At the ML-r2SCAN meta-GGA level, amorphous CoTiWB alloy (atomic ratio Co:Ti:W:B = 68:10:8:14) (remark: a learned potential made the glass) shows a ρ of 9.27 g/cm^3. According to ML-r²SCAN+rVV10, amorphous Sn20Sb14Se66 (remark: a learned potential made the glass) has a ρ of 5.10 g/cm^3. At the ML-r²SCAN+rVV10 level, a-In–Sn–Zn–O (27.3 at.% In, 8.2 at.% Sn, 3.5 at.% Zn and 60.9 at.% O) (remark: a learned potential made the glass) shows a ρ of 6.76 g/cm^3. At the ML-r²SCAN+rVV10 level, a-Hf–Al–Si–O (20 at.% Hf, 10.9 at.% Al, 4.2 at.% Si and 64.9 at.% O) (remark: a learned potential made the glass) shows a ρ of 7.02 g/cm^3. According to ML-r²SCAN+rVV10, a-Hf–Y–O (21.7 at.% Hf, 13.9 at.% Y and 64.3 at.% O) (remark: a learned potential made the glass) has a ρ of 7.88 g/cm^3. According to ML-r2SCAN meta-GGA, amorphous FeHfAl alloy (atomic ratio Fe:Hf:Al = 60:22:18) (remark: a learned potential made the glass) has a ρ of 8.98 g/cm^3. At the ML-r²SCAN+rVV10 level, amorphous Hf35Si33Al32 oxynitride with 38% N (remark: a learned potential made the glass) shows a ρ of 5.72 g/cm^3. According to ML-r²SCAN+rVV10, amorphous Zr34Si32La22Ta12 oxide (remark: a learned potential made the glass) has a ρ of 5.10 g/cm^3. At the ML-r²SCAN+rVV10 level, a-Zn–Mg–Sn–O (36.3 at.% Zn, 10.8 at.% Mg, 2 at.% Sn and 51 at.% O) (remark: a learned potential made the glass) shows a ρ of 5.06 g/cm^3. At the ML-r²SCAN+rVV10 level, a-Si–Na–O (27 at.% Si, 12.7 at.% Na and 60.3 at.% O) (remark: a learned potential made the glass) shows a ρ of 2.33 g/cm^3. At the ML-r²SCAN+rVV10 level, a-Sn–Ga–Hf–In–O (20.7 at.% Sn, 8.1 at.% Ga, 4.2 at.% Hf, 2.1 at.% In and 65 at.% O) (remark: a learned potential made the glass) shows a ρ of 6.74 g/cm^3. At the ML-r²SCAN+rVV10 level, a-GeSiSe (atomic ratio Ge:Si:Se = 23:28:49) (remark: a learned potential made the glass) shows a ρ of 3.85 g/cm^3.